Machine-learning estimates, not calculations

[surrogate HSE06] rhombohedral LaAlO3 (R-3c), Na on Al's site next to Ti on Al's site: binding energy of the complex (positive means attraction) for (Na(Al)-Ti(Al))[2+] formed from Na(Al)[+] + Ti(Al)[+] = 0.09 eV